Estimates, from a fitted model

Table. ML-estimated ε_∞.
Cd<sub>0.9</sub>Zn<sub>0.1</sub>As<sub>2</sub> = 11.1
Cs1 Ga1 S3 Zn1 = 4.14
K2Ni3O4 = 3.70
Pr0.9Nd0.1MnAsO = 8.3
I5 K1 Sr2 = 3.34
Co1 H1 O8 Se2 = 3.24
Ge1 O4 V2 = 6.3
Ba4 Br4 Ga2 Mn2 O7 = 3.60
Ba1 Cr2 S4 = 7.1
platinum(IV) bromide (space group Pa-3) = 5.7
Ba2Mg2V12O22 = 5.7
S4 Sb2 Se1 Sn2 = 12.2
Bi4Cl2O5 = 5.1
P12 Rh4 Te1 = 16.9
Ce1 Mn4 P12 = 20.9
Nd13 Ni2 O26 Sc3 = 4.33
Fe<sub>0.9</sub>Cu<sub>0.1</sub>Cr<sub>2</sub>S<sub>4</sub> = 11.8
Ce1 Co4 P12 = 21.5
Ga12 Ge1 O20 = 3.48
Tb<sub>3</sub>Sc<sub>4.2</sub>In<sub>0.8</sub>O<sub>12</sub> = 4.16
Ni1 O9 Pb3 Ta2 = 5.8
Ca1 Ge1 N4 Sr3 = 5.2
Mg0.97Fe0.03O = 2.99
K<sub>0.991</sub>Na<sub>0.009</sub>NiO<sub>2</sub> = 4.38
Dy1 Li3 Sb2 = 11.2
Li8NbAlO8 = 3.26
TmMoO3 = 4.97
Fe4 Ir1 P12 = 18.5
F7 Gd1 Na1 Rb3 = 2.04
Ta4Fe6O19 = 5.7
S6 Si1 Zr2 = 6.9
Fe<sub>0.6</sub>Cu<sub>0.4</sub>Cr<sub>2</sub>S<sub>4</sub> (space group Fd-3m) = 11.7